Machine-learning estimates, not calculations

Fm-3m ThGe(100) on Fmmm Cs2P3(001); estimated r2SCAN+rVV10 (remark: this method failed a lab check: work of separation); work of separation W_sep: 0.25 J/m^2
rhombohedral Ba3V2O8(0001) with a cubic ScPt3(111) overlayer; estimated r2SCAN+rVV10 (remark: this method failed a lab check: work of separation); work of separation W_sep: 1.07 J/m^2
P63/mcm Hf5Ge3(0001) on Fm-3m InTe(111); estimated r2SCAN+rVV10; work of separation W_sep: 2.92 J/m^2
trigonal SrZn2P2(10-11) with a tetragonal CuGaS2(101) overlayer; estimated r2SCAN+rVV10; work of separation W_sep: 0.7 J/m^2
orthorhombic CrB(010) with a cubic YAg(110) overlayer; estimated r2SCAN+rVV10; work of separation W_sep: 3.37 J/m^2
P63/mmc Er(0001) on Pm-3m LuMg(100); estimated r2SCAN+rVV10; work of separation W_sep: 2.26 J/m^2
orthorhombic ScAlN2(010) [wurtzite (10-10)] with a cubic RhSi(100) overlayer; estimated r2SCAN+rVV10 (remark: this method failed a lab check: work of separation); work of separation W_sep: 2.16 J/m^2
P4/nmm BaHI(001) on F-43m BP(110); estimated r2SCAN+rVV10; work of separation W_sep: 0.33 J/m^2
hexagonal MoS2(0001) with a hexagonal Ru(0001) overlayer; estimated r2SCAN+rVV10 (remark: this method failed a lab check: work of separation); work of separation W_sep: 1.71 J/m^2
tetragonal V8N(110) with a cubic Cs(100) overlayer; estimated r2SCAN+rVV10; work of separation W_sep: 0.85 J/m^2
tetragonal MnIr(101) with a cubic Li(100) overlayer; estimated r2SCAN+rVV10; work of separation W_sep: 2.39 J/m^2
cubic FeNi3(111) with a tetragonal FePt(001) overlayer; estimated r2SCAN+rVV10; work of separation W_sep: 4.62 J/m^2
Pnma SrCaSn(100) on 4H SiC(11-20); estimated r2SCAN+rVV10; work of separation W_sep: 1.44 J/m^2
cubic KH(100) with a monoclinic HfSe3(001) overlayer; estimated r2SCAN+rVV10; work of separation W_sep: 0.32 J/m^2
interface between K(110) and delafossite-structured PtCoO2(11−20); estimated r2SCAN+rVV10 (remark: this method has passed no lab check, and failed one on pairs that react); work of separation W_sep: 1.28 J/m^2
Pmna PdP2O6(010) on P42/ncm AuBr(001); estimated r2SCAN+rVV10; work of separation W_sep: 0.21 J/m^2
Pm-3m ZrRh3(110) on Cmc21 BaMgF4(010); estimated r2SCAN+rVV10 (remark: this method failed a lab check: work of separation); work of separation W_sep: 1.14 J/m^2
cubic MgPd(110) with a cubic ZrN(100) overlayer; estimated r2SCAN+rVV10; work of separation W_sep: 1.84 J/m^2
interface between Nb(110) and Al-terminated aluminium diboride-structured AlB2(0001); estimated r2SCAN+rVV10 (remark: this method has passed no lab check, and failed one on pairs that react); work of separation W_sep: 4.14 J/m^2
R-3c LaCuO3(10-14) on P63/mmc MnAs(10-10); estimated r2SCAN+rVV10; work of separation W_sep: 2.54 J/m^2
cubic BP(110) with an orthorhombic SrSi6N8(100) overlayer; estimated r2SCAN+rVV10; work of separation W_sep: 2.08 J/m^2
monoclinic As2Se3(010) with a cubic ThP(100) overlayer; estimated r2SCAN+rVV10 (remark: this method failed a lab check: work of separation); work of separation W_sep: 0.8 J/m^2
Pm-3m RbAu(110) on I4/mmm K2MgH4(001); estimated r2SCAN+rVV10; work of separation W_sep: 0.33 J/m^2
cubic TmMg(100) with a monoclinic Hf2Te(001) overlayer; estimated r2SCAN+rVV10; work of separation W_sep: 1.87 J/m^2
cubic SrTl(100) with a cubic ScPt3(110) overlayer; estimated r2SCAN+rVV10; work of separation W_sep: 3.12 J/m^2
P4/mmm CoPt(001) on P4/nmm NdOBr(001); estimated r2SCAN+rVV10 (remark: this method failed a lab check: work of separation); work of separation W_sep: 0.6 J/m^2
cubic YPt2(111) with a cubic Pd(111) overlayer; estimated r2SCAN+rVV10; work of separation W_sep: 4.2 J/m^2
rhombohedral LiPb(10-11) with a cubic Pb(100) overlayer; estimated r2SCAN+rVV10; work of separation W_sep: 1.06 J/m^2
rhombohedral Ga2O3(0001) with an orthorhombic Cu3Ge(001) overlayer; estimated r2SCAN+rVV10 (remark: this method failed a lab check: work of separation); work of separation W_sep: 1.34 J/m^2
trigonal Ti6O(0001) with a hexagonal Zr(0001) overlayer; estimated r2SCAN+rVV10; work of separation W_sep: 3.91 J/m^2
orthorhombic ZrSi(001) with a cubic Cu(110) overlayer; estimated r2SCAN+rVV10; work of separation W_sep: 3.15 J/m^2
tetragonal TiAlN2(001) [rock salt (100)] with a cubic CuAu3(111) overlayer; estimated r2SCAN+rVV10; work of separation W_sep: 2.2 J/m^2